{"compound": "PbCdI₄", "space_group": "C2/m, No. 12", "method": "ML-r2SCAN+rVV10", "hole mass parallel to the c-axis [m_0]": 0.95}
{"compound": "Rb₄Be₂W₃O₁₃", "space_group": "R3, No. 146", "method": "ML-r2SCAN", "hole mass parallel to the c-axis [m_0]": 24.0}